Compound	Method	Remark	Static relative permittivity
a-Hf19.6Ti10Zr6.1O50.2N14.1	ML-r2SCAN	a learned potential made the glass	25.2